ML estimates for materials that may not exist (not first-principles results).

Compound & Symmetry & System & Method & Result \\
\hline
Pt1 Si1 Sn2 Sr1 & I4mm, #107 & - & ML-r²SCAN & spectral width of the indefinite-permittivity range 0.000 eV \\
Al6 Co3 Mo2 Re1 & I4/mcm, #140 & - & ML-r²SCAN & wavelength of the reflectance dip 460 nm \\
Bi1 Ni1 P2 Th2 Ti5 & P6$_{3}$/mmc, #194 & - & ML-r²SCAN & spectral width of the indefinite-permittivity range 0.000 eV \\
Ca2 Cu6 Mn1 S6 Te2 Zn1 & C2/c, #15 & - & ML-r²SCAN & largest phonon band gap 15 cm⁻¹ \\
NbV2Zn & Pmmm & - & ML-r²SCAN & ρλ along the worst axis 21.1 ×10⁻¹⁶ Ω m² \\
Cs1 La2 S6 & Fd$\bar{3}$m, #227 & - & ML-PBEsol & modulus of elasticity 33.5 GPa \\
La4Ti8In3O26 & P63 & at 300 K & ML-r²SCAN & lattice thermal conductivity including grain-boundary scattering (100 nm grains) 1.66 W/(m·K) \\
Cr6Ge3O11 & Cm & - & ML-r²SCAN+U & estimated smallest valence-to-conduction band separation at the same k-point 1.32 eV \\
Ca1 O6 Rh2 & P6$_{3}$/mmc, #194 & - & ML-r²SCAN & lattice vibrational free energy at 200 K 56.5 meV/atom \\
Cu2Ga4ZnIn & P6/mmm & - & ML-r²SCAN & maximum plasma frequency 8.06 eV \\
Ag3 Hf1 Ir4 O14 & Cmcm, #63 & - & ML-r²SCAN & magnitude of the spin polarisation P at the Fermi energy 4.3 % \\
As1 Rh1 S4 & C2/m, #12 & - & ML-r²SCAN+rVV10 & ρ$_{calc}$ 4.44 g/cm³ \\